* cubic VN(100) on a triclinic Fe3Al2Si3(001) substrate: ML-r²SCAN+rVV10 with HSE06 band edges (remark: this method failed a lab check) electron barrier height 0.9 eV
* apatite-type Dy5Si3O12N: ML-PBEsol+U ε_inf 3.9
* CoSi2 on top of GaN(000-1): ML-r2SCAN energy per unit interface area 1.4 J/m^2
* monoclinic CrGaN3F (Cm): ML-HSE06 estimated E_g 1.2 eV
* LuOCl (P4/nmm): ML-r2SCAN static ε_r 15
* a-Si0.7Al0.3O0.74N0.74/4H-SiC heterojunction: ML-r²SCAN with hybrid band edges (remark: a learned potential made the glass; this method failed a lab check) electron tunneling barrier 1.7 eV
* PbHfO3/PbTiO3 heterojunction (substrate: LaGaO3(001)): an ML model of a dielectric-dependent hybrid + spin-orbit coupling (remark: this method failed a lab check) valence band discontinuity ΔE_v (positive if higher in PbHfO3) -0.2 eV
* InAg deposited on a-SiO2: ML-r2SCAN (remark: a learned potential made the glass) unrelaxed work of separation 0.0 J/m^2